Predictions of a model fitted to DFT for real and hypothetical materials (not first-principles results)

crystal, theory, remark, work of separation [J m⁻²]
iridium (001) coating on ilmenite-structured zinc metatitanate (0001), ML-r2SCAN+rVV10, this method failed a lab check, 1.34
cobalt aluminide (110) coating on K-terminated cubic perovskite-structured potassium magnesium fluoride (001), ML-r2SCAN+rVV10, this method failed a lab check, 0.27
lithium (110) coating on tungsten carbide-structured molybdenum monocarbide (10−11), ML-r2SCAN+rVV10, this method failed a lab check, 2.14
TiAl(101) on Mo2C(101) (ζ-Fe2N structure), ML-r2SCAN+rVV10, this method failed a lab check, 4.17
chromium (110) coating on rutile-structured magnesium fluoride (101), ML-r2SCAN+rVV10, this method failed a lab check, 0.86
Co(0001) on SiO2(110) (rutile structure), ML-r2SCAN+rVV10, this method failed a lab check, 1.17
AgMg (110) coating on orthorhombic perovskite-structured strontium hafnate (001), ML-r2SCAN+rVV10, this method failed a lab check, 1.22
cobalt aluminide (110) coating on M′-fergusonite-structured yttrium tantalate (−111), ML-r2SCAN+rVV10, this method failed a lab check, 1.09
Tl(0001) on Ni2Si(210) (Co2Si structure), ML-r2SCAN+rVV10, this method failed a lab check, 1.64
chromium (110) coating on wolframite-structured zinc tungstate (010), ML-r2SCAN+rVV10, this method failed a lab check, 1.83
vanadium (110) coating on SrO-terminated cubic perovskite-structured strontium titanate (001), ML-r2SCAN+rVV10, this method failed a lab check, 1.47
aluminum (111) coating on β-YF3-structured yttrium fluoride (111), ML-r2SCAN+rVV10, this method failed a lab check, 0.50
aluminum (111) coating on rock salt-structured hafnium carbide (110), ML-r2SCAN+rVV10, this method failed a lab check, 3.82
Zn(0001) on ZnF2(100) (rutile structure), ML-r2SCAN+rVV10, this method failed a lab check, 0.31
cobalt aluminide (110) coating on B-type pentoxide-structured niobium pentoxide (110), ML-r2SCAN+rVV10, this method failed a lab check, 1.22
Cu(001) on PbWO4(101) (scheelite structure), ML-r2SCAN+rVV10, this method failed a lab check, 0.68
gallium (010) coating on rutile-structured tin dioxide (110), ML-r2SCAN+rVV10, this method failed a lab check, 1.62
Cd(0001) on MoB(112) (α-MoB structure), ML-r2SCAN+rVV10, this method failed a lab check, 1.83
antimony (0001) coating on scheelite-structured calcium tungstate (112), ML-r2SCAN+rVV10, this method failed a lab check, 0.31
CuPd(110) on MgTiO3(10−14) (ilmenite structure), ML-r2SCAN+rVV10, this method failed a lab check, 1.07
cobalt (0001) coating on TiSi-terminated Mn5Si3-structured pentatitanium trisilicide (10−11), ML-r2SCAN+rVV10, this method failed a lab check, 3.80
potassium (110) coating on FeB-structured titanium monoboride (101), ML-r2SCAN+rVV10, this method failed a lab check, 1.03
TiN(001) on MgSiN2(100) (β-NaFeO2 structure), ML-r2SCAN+rVV10, this method failed a lab check, 1.60
gallium (010) coating on V-terminated aluminium diboride-structured vanadium diboride (0001), ML-r2SCAN+rVV10, this method failed a lab check, 3.78